# Values estimated by a neural network

AlGeP3 (Pnma, No. 62) / ML-DFT (r2SCAN) / vibrational free energy at 50 K: 50.3 meV atom⁻¹
Bi6WO12 (R-3) / ML-DFT (r2SCAN) / vibrational free energy at 50 K: 50.4 meV atom⁻¹
Cs2KHoCl6 (Fm-3m) / ML-r2SCAN+rVV10 / vibrational free energy at 50 K: 19.3 meV atom⁻¹
Ta10Tl9GaO34 (Pnnm) / ML-DFT (r2SCAN) / vibrational free energy at 50 K: 57.5 meV atom⁻¹
Ba6NbCo(BO3)6 (P-1, No. 2) / ML-r2SCAN+U / vibrational free energy at 50 K: 84.7 meV atom⁻¹
MgInVO4 (C2/m, No. 12) / ML-DFT (r2SCAN) / vibrational free energy at 50 K: 68.8 meV atom⁻¹
Sc3BeAlS7 (P63, No. 173) / ML-DFT (r2SCAN) / vibrational free energy at 50 K: 48.3 meV atom⁻¹
LaCuB3O7 (Cmme, No. 67) / ML-r2SCAN+U / vibrational free energy at 50 K: 104.3 meV atom⁻¹
Si3Sn3Ge2Te8 (Pmmn) / ML-r2SCAN+rVV10 / vibrational free energy at 50 K: 22.1 meV atom⁻¹
CaMgP2O7 (P-1) / ML-r2SCAN+U / vibrational free energy at 50 K: 92.7 meV atom⁻¹
Ga8Sb7N (F-43m, No. 216) / ML-DFT (r2SCAN) / vibrational free energy at 50 K: 28.7 meV atom⁻¹
L21 Fe2VAl / ML-DFT (r2SCAN) / vibrational free energy at 50 K: 54.1 meV atom⁻¹
Ag2LuAlTe4 (I-4, No. 82) / ML-r2SCAN+rVV10 / vibrational free energy at 50 K: 19.5 meV atom⁻¹
KLuW (P3m1, No. 156) / ML-DFT (r2SCAN) / vibrational free energy at 50 K: 66.5 meV atom⁻¹
Ba3Ca3Al6GaP9 (P213, No. 198) / ML-DFT (r2SCAN) / vibrational free energy at 50 K: 39.8 meV atom⁻¹
Mg2ZnO3 (P63/mcm, No. 193) / ML-DFT (r2SCAN) / vibrational free energy at 50 K: 68.1 meV atom⁻¹
GaRu5 (P-4) / ML-DFT (r2SCAN) / vibrational free energy at 50 K: 33.6 meV atom⁻¹
ordered Zr2.5Ti2.5Ge3 (P63/mcm, No. 193) / ML-DFT (r2SCAN) / vibrational free energy at 50 K: 35.7 meV atom⁻¹
C8H6Br2CuN2 (C2/m, No. 12) / ML-r2SCAN+rVV10 / vibrational free energy at 50 K: 186.5 meV atom⁻¹
Pd2InO6 (P-1) / ML-r2SCAN+rVV10 / vibrational free energy at 50 K: 71.3 meV atom⁻¹
NH4Mn(NH3)F(PF4) (P21) / ML-r2SCAN+U+rVV10 / vibrational free energy at 50 K: 180.9 meV atom⁻¹
GeCN2 (Pnma, No. 62) / ML-r2SCAN+rVV10 / vibrational free energy at 50 K: 100.4 meV atom⁻¹
UCo2Ge2 (Pm-3m, No. 221) / ML-DFT (r2SCAN) / vibrational free energy at 50 K: 29.3 meV atom⁻¹
SrTaO3Cl (Pnma, No. 62) / ML-DFT (r2SCAN) / vibrational free energy at 50 K: 55.4 meV atom⁻¹